CoHgS2 (Cm) was studied in ML-GW (G0W0@HSE06), where its predicted Eg^dir equals 2.07 eV.